non-crystalline Hf0.56Zr0.41Al0.03 | ML-DFT (r2SCAN) (remark: a learned potential made the glass) | density 10.4 g/cm³
Ga0.13Ge0.3Si0.16Se0.41 glass | an ML model of a learned potential | density 4.3 g/cm³
V2Ir2Rh [Immm] | ML-DFT (r2SCAN) | Drude plasma frequency 4.6 eV
monoclinic CaCs2SiO4 [P2_1, #4] | ML-DFT (r2SCAN) | effective mass of holes 10 mₑ
tetragonal Al2NiSc3 [P4/mmm, #123] | ML-DFT (r2SCAN) | estimated band gap 0.0 eV
trigonal TiKTe2 [P-3m1, #164] | ML-DFT (r2SCAN) | formation energy -1.0 eV per atom
Be3Pt–ZrO2 interface, with 2 interfacial O atoms per nm² | ML-DFT (r2SCAN) (remark: a learned potential made the glass) | work of separation W_sep without relaxation 4.0 J/m2
rhombohedral Ag5Sr3 [R-3m, #166], silver–strontium anti-site defect pair, charge: 0 | ML-DFT (r2SCAN) | site-exchange energy for two neighboring atoms 1.9 eV